Source of all values: a machine-learned model estimating the named method's output, not calculations or measurements. Some random noise has been added.

The table lists the ML-estimated DFT-r2SCAN bulk-to-interface segregation energy for the Ga_Si substitutional defect placed at the a-Hf0.7Ga0.3O1.85-on-SiGe3(001) interface (remark: an idealized interface; a learned potential made the glass) as about 0.3 eV.
Note on Si on a host lattice site at the Ge(001) face beneath a layer of LaSi2 (remark: an idealized interface): segregation energy per dopant atom with ML-estimated DFT-r2SCAN is -0.4 eV.
In this work, the best-site segregation energy for a single Ti interstitial at the interface that Si(001) forms with a-Zr0.9Al0.1O1.95 (remark: an idealized interface; a learned potential made the glass) at the ML-estimated DFT-r2SCAN level is -0.4 eV.
With ML-estimated DFT-r2SCAN, the segregation energy (energy change on moving the dopant from inside the semiconductor to its most stable interface site) for a single Ru interstitial located at the SiGe(001)/a-La0.9Ga0.1O1.5 boundary (remark: an idealized interface; a learned potential made the glass) is -0.2 eV.
The ML-estimated DFT-r2SCAN data give the dopant segregation energy (positive if the dopant prefers the semiconductor interior to every interface site) for one C atom in place of a host Si atom where Rh2Si meets Si(111) (remark: an idealized interface) as -0.53 eV.
Method: ML-estimated DFT-r2SCAN; property: segregation energy (negative when the best interface site is more stable than a site inside the semiconductor); structure: the vanadium interstitial in the interfacial region of RhSi/SiGe(001) (remark: an idealized interface); value: about -1.7 eV.
Within the ML-estimated DFT-r2SCAN approximation, the segregation energy (best interface site versus semiconductor bulk, negative values favour pile-up) for a single Co interstitial at the Si(001) face beneath a layer of La2Ni3 (remark: an idealized interface) takes the value -2.1 eV.
In the ML-estimated DFT-r2SCAN description of Ta at an interstitial site located at the Si(001)/TiAl3 (D022) boundary (remark: an idealized interface), the bulk-to-interface transfer energy (dopant energy at the best interface site minus that in the semiconductor) is -1.77 eV.
The ML-estimated DFT-r2SCAN bulk-to-interface transfer energy (dopant energy at the best interface site minus that in the semiconductor) for a single Pd interstitial sitting between the Hf5Si3 (Mn5Si3 type) film and the Ge(001) surface (remark: an idealized interface) is about -2.4 eV.
Using ML-estimated DFT-r2SCAN, we find that the segregation energy per dopant atom for an extra Mn atom between lattice sites sitting between the a-Al2Mg2O5 film and the Si(001) surface (remark: an idealized interface; a learned potential made the glass) is 0.11 eV.
The dopant segregation energy that ML-estimated DFT-r2SCAN assigns to substitutional Ga at the interface of Nb3Ge on SiGe(110) (remark: an idealized interface) is -0.6 eV.
For the interfacial segregation energy of one Mg atom in place of a host Si atom at the buried interface of Ti3Pt5 (relaxed from COD 1522192)-covered Si(110) (remark: an idealized interface), ML-estimated DFT-r2SCAN yields -4.08 eV.
[ML-estimated DFT-r2SCAN] The interface segregation energy (lowest-energy interface site minus semiconductor bulk site) for one As atom in place of a host Si atom in the interfacial region of ScNiSi (relaxed from COD 1523283)/Si(111) (remark: an idealized interface) is -1.3 eV.
If ML-estimated DFT-r2SCAN is used for interstitial Ti at the interface of Ir2Si on Ge(110) (remark: an idealized interface), the resulting solute segregation energy (energy with the dopant at its preferred interface site less that with it in the semiconductor) is -3.36 eV.
